{"compound": "tellurium dioxide (101) covered by InGaN2(110) [wurtzite (10-10)]", "method": "ML-r2SCAN+rVV10 with HSE06 band edges", "valence offset (film less substrate) [eV]": 1.1}
{"compound": "silicon(111) covered by MgPSe3(0001), lattice match 4", "method": "ML-r2SCAN+rVV10 with HSE06 band edges", "valence offset (film less substrate) [eV]": -1.1}
{"compound": "P63/m AcBr3(11-20) on F-43m ScNiBi(100)", "method": "ML-r2SCAN+rVV10 with HSE06 band edges", "valence offset (film less substrate) [eV]": -4.2}
{"compound": "dysprosium oxide (110) covered by beryllium oxide (10-10)", "method": "ML-r2SCAN+rVV10 with HSE06 band edges", "remark": "4f levels left out", "valence offset (film less substrate) [eV]": -0.8}
{"compound": "sodium bromide (100) covered by silver cobalt oxide (10-10)", "method": "ML-r2SCAN+rVV10 with HSE06 band edges", "valence offset (film less substrate) [eV]": 0.8}
{"compound": "hexagonal gallium nitride (11-20) covered by copper aluminum diselenide (101)", "method": "ML-r2SCAN+rVV10 with HSE06 band edges", "valence offset (film less substrate) [eV]": 1.1}
{"compound": "rhombohedral gallium oxide (0001) covered by MgO2H2(0001)", "method": "ML-r2SCAN+rVV10 with HSE06 band edges", "valence offset (film less substrate) [eV]": -1.2}
{"compound": "I41/amd HfSiO4(101) on P-4m2 AlInP2(112) [zincblende (110)]", "method": "ML-r2SCAN+rVV10 with HSE06 band edges", "valence offset (film less substrate) [eV]": -2.7}
{"compound": "barium stannate (100) covered by magnesium antimonate (001)", "method": "ML-r2SCAN+rVV10 with HSE06 band edges", "valence offset (film less substrate) [eV]": -0.2}
{"compound": "Ho2O2Se(01-11) covered by SrZnF4(001)", "method": "ML-r2SCAN+rVV10 with HSE06 band edges", "remark": "4f levels left out", "valence offset (film less substrate) [eV]": -5.0}
{"compound": "zinc oxide (11-20) covered by potassium hexafluorosilicate (111), lattice match 3", "method": "ML-r2SCAN+rVV10 with HSE06 band edges", "valence offset (film less substrate) [eV]": -3.8}
{"compound": "silicon(111) covered by xenon(100)", "method": "ML-r2SCAN+rVV10 with HSE06 band edges", "valence offset (film less substrate) [eV]": -3.1}
{"compound": "MgSe2(100) covered by cubic cadmium selenide (110)", "method": "ML-r2SCAN+rVV10 with HSE06 band edges", "valence offset (film less substrate) [eV]": 0.0}
{"compound": "Ho2O2Se(01-11) covered by calcium orthostannate (010)", "method": "ML-r2SCAN+rVV10 with HSE06 band edges", "remark": "4f levels left out", "valence offset (film less substrate) [eV]": -2.3}
{"compound": "R-3m Ba3Nb2O8(0001) on F-43m GaAs(100), fit 2", "method": "ML-r2SCAN+rVV10 with HSE06 band edges", "valence offset (film less substrate) [eV]": -3.9}
{"compound": "SmSF(001) covered by Cu2CdSiTe4(103)", "method": "ML-r2SCAN+rVV10 with HSE06 band edges", "remark": "4f levels left out", "valence offset (film less substrate) [eV]": 1.9}
{"compound": "P-6m2 GaSe(0001) on P4mm BaTiO3(100)", "method": "ML-r2SCAN+rVV10 with HSE06 band edges", "valence offset (film less substrate) [eV]": 1.7}
{"compound": "P63mc ZnO(11-20) on Fd-3m C(110)", "method": "ML-r2SCAN+rVV10 with HSE06 band edges", "valence offset (film less substrate) [eV]": -0.8}
{"compound": "magnesium dititanate (110) covered by Sr3SiO(010)", "method": "ML-r2SCAN+rVV10 with HSE06 band edges", "valence offset (film less substrate) [eV]": 4.1}
{"compound": "ceria(110) covered by yttrium scandate (100)", "method": "ML-r2SCAN+rVV10 with HSE06 band edges", "valence offset (film less substrate) [eV]": 0.0}
{"compound": "Fm-3m NaCl(110) on R-3c Al2O3(01-12), fit 2", "method": "ML-r2SCAN+rVV10 with HSE06 band edges", "valence offset (film less substrate) [eV]": -0.1}
{"compound": "strontium metavanadate (001) covered by zinc silicon nitride (100), lattice match 3", "method": "ML-r2SCAN+rVV10 with HSE06 band edges", "valence offset (film less substrate) [eV]": 1.7}
{"compound": "CdZnTe2(100) [zincblende (110)] covered by disilicon dinitride oxide (100)", "method": "ML-r2SCAN+rVV10 with HSE06 band edges", "valence offset (film less substrate) [eV]": -2.3}
{"compound": "calcium orthostannate (010) covered by zinc hexafluorostannate (11-20)", "method": "ML-r2SCAN+rVV10 with HSE06 band edges", "valence offset (film less substrate) [eV]": -2.3}